crystal	symmetry	case	method	remark	result
CaTiO3/LaScO3 on Ba0.5Pb0.5HfO3(001)	-	-	an ML model of a dielectric-dependent hybrid + spin-orbit coupling	this method failed a lab check	barrier height for electrons going from CaTiO3 to LaScO3 2.37 eV
GaBa4Si3	Pmm2	-	ML-DFT (r2SCAN)	-	predicted E_g 0.00 eV
V2Zn2O7	C2/c	interstitial vanadium, growth conditions most conducive to defect formation	ML-r2SCAN with HSE06 band edges	further charges may be stable	defect formation energy at mid-gap 0.91 eV
Ba3Ca2LaZn3	P21/c	-	ML-DFT (r2SCAN)	-	predicted E_g 0.00 eV
Na2Si2O5	Aem2	-	ML-DFT (r2SCAN)	without LO-TO splitting	highest Γ-point phonon frequency 1135 1/cm
fcc Co(110)/orthorhombic RuSb2(010) junction, fit 2	-	-	ML-r2SCAN+rVV10	this method failed a lab check	W_sep 2.52 J/m^2
monolayer SnO on NiTe2	-	-	ML-r2SCAN+rVV10	-	unrelaxed interfacial cleavage energy 0.26 J/m^2
O in Ti at 500 K	-	-	ML-DFT (r2SCAN)	-	grain boundary segregation free energy -0.10 eV